Source of all values: a machine-learned model estimating the named method's output, not calculations or measurements. Some random noise has been added.

Note that the estimated r2SCAN best-site segregation energy (interface minus semiconductor interior) for the Na/Ge(111) heterointerface hosting S occupying one Ge site (remark: an idealized interface) is -3.8 eV.
For one vanadium atom in an interstitial position placed at the Pt3Si-on-SiGe(001) interface (remark: an idealized interface), estimated r2SCAN gives the segregation energy per atom (most stable interface position minus a position inside the semiconductor) as -2.2 eV.
For a system consisting of an interstitial Ti atom sitting between the VSi2 film and the Si(110) surface (remark: an idealized interface), the estimated r2SCAN interface segregation energy is -2.34 eV.
The entry for F at an interstitial site at an interface site in the amorphous Sc0.9Si0.1O1.55/Ge(001) stack (remark: an idealized interface; a learned potential made the glass) records the estimated r2SCAN bulk-to-interface segregation energy as about -0.9 eV.
Using estimated r2SCAN, we find that the segregation energy (negative when the best interface site is more stable than a site inside the semiconductor) for one S atom in an interstitial position at an interface site in the TiB/Si(110) stack (remark: an idealized interface) is -2.1 eV.
The predicted interfacial dopant segregation energy for substitutional Be at the interface of Ru on Ge(110) (remark: an idealized interface), using estimated r2SCAN, is -1.14 eV.
Property: interface segregation energy (lowest-energy interface site minus semiconductor bulk site); system: the Ga-on-Si substitution at an interface site in the Yb (fcc)/SiGe(110) stack (remark: an idealized interface); estimated r2SCAN value: -0.8 eV.
Here the interfacial segregation energy (energy at the preferred interface site, taking the semiconductor interior as zero) for Al on the Ge sublattice in the interfacial region of Mo3Ge/Ge(110) (remark: an idealized interface) is given by estimated r2SCAN as about -0.59 eV.
Note that the estimated r2SCAN dopant segregation energy (positive if the dopant prefers the semiconductor interior to every interface site) for the Mn_i defect located at the Ge(001)/Sc3Si5 boundary (remark: an idealized interface) is -3.4 eV.
The short answer is that the estimated r2SCAN solute segregation energy (energy with the dopant at its preferred interface site less that with it in the semiconductor) for S occupying one Si site at the interface between PdSn3 and Si(001) (remark: an idealized interface) is -2.9 eV.
We report the estimated r2SCAN bulk-to-interface transfer energy (dopant energy at the best interface site minus that in the semiconductor) for an interstitial N atom at the Bi/Si(001) interface (remark: an idealized interface) as -1.6 eV.
Result for the N interstitial at the plane of contact between amorphous HfO2 and Si(001) (remark: an idealized interface; a learned potential made the glass), estimated r2SCAN level, interface segregation energy (lowest-energy interface site minus semiconductor bulk site): -1.1 eV.
Note on the Zn/Si(001) heterointerface hosting substitutional Zn on the Si site (remark: an idealized interface): segregation energy with estimated r2SCAN is -2.2 eV.
What does estimated r2SCAN give for the best-site segregation energy of an interface between Nb (bcc) and SiGe(110) containing a single Mo interstitial (remark: an idealized interface)? -2.2 eV.
The dopant segregation energy (best interface site relative to the semiconductor interior, negative if the interface is preferred) that estimated r2SCAN assigns to Pt2Ge (Fe2P type) on Si(001) with the Mn_i defect at the interface (remark: an idealized interface) is -1.5 eV.
For an interface between Ni3Ge and SiGe(001) containing Mg substituting for Si (remark: an idealized interface), the segregation energy (minimum dopant energy over interface sites minus its energy within the semiconductor) at the estimated r2SCAN level of theory is about -1.8 eV.
The short answer is that the estimated r2SCAN interfacial segregation energy (energy at the preferred interface site, taking the semiconductor interior as zero) for the Zr interstitial at the boundary between Ge(001) and a film of Y5Si3 (Mn5Si3 type) (remark: an idealized interface) is -3.0 eV.
